Within ML-r2SCAN+U, the (110) face of inverse spinel nickel gallate (P4122) (from the bulk band edges) is found to have an ionization energy of 6.2 eV.

Zr4Bi3Pt (P-1) was studied in ML-r²SCAN, where its modulus of elasticity in shear equals 41 GPa.

GaGd3N4 (P3m1) was studied in ML-r²SCAN, where its formation energy from the elements equals -1.4 eV atom⁻¹.

a-SiO2/(Eu,Sn)O_x/a-HfO2 (Eu:Sn = 50:50 in the interlayer) was studied in ML-r²SCAN (remark: a learned potential made the glass; this method failed a lab check; the HfO2 is largely crystalline), where its ΔV_th equals -0.24 V.

Within ML-r2SCAN+U, FeCd2Mg3O6 (C2/m) is found to have a CBM effective mass of 0.3 m_e.

Within ML-r²SCAN, the (101) face of Pt8Pd9Sn6MnCa3 (P-42m) is found to have a surface formation energy of 1.2 J/m².

Within ML-r²SCAN, Ni and Pd on each other's sites in Pd6Ni2Te (I4/mmm) (charge: 0) is found to have an antisite pair formation energy (nearby sites) of 0.1 eV.

cubic double perovskite strontium gallium tantalate was studied in ML-r²SCAN (remark: without LO-TO splitting), where its top zone-centre optical mode equals 872 cm-1.

Within ML-r²SCAN, the (10-13) surface of BiHfZr3Te3 (P-6m2) is found to have a surface formation energy of 0.9 J/m².

Within ML-r²SCAN, PdSi on AlGaAs2(110) is found to have a specific interface energy γ_i of 0.8 J/m².

Within ML-r²SCAN, BiLi5Cs2O5 (I4mm) is found to have a modulus of elasticity in shear of 23 GPa.

Within ML-r2SCAN+rVV10, Rb2Pu2In2Ag2S11 (P321) is found to have a CBM effective mass of 11 m_e.